Estimated by a model fitted to DFT

[ML-predicted r2SCAN] θ-Al2O3 (C2/m), C_{i} diffusion, doubly positive: migration barrier = 1.12 eV
[estimated r2SCAN] zinc-blende BAs (F-43m), Si_{i} diffusion, doubly negative: migration barrier = 1.46 eV
[ML-r2SCAN] monoclinic HfO2 (P21/c), W_{i} diffusion, net charge +4: migration barrier = 2.8 eV
[ML-estimated r2SCAN] tetragonal ZrO2 (P42/nmc), W_{i} diffusion, triply positive: migration barrier = 2.33 eV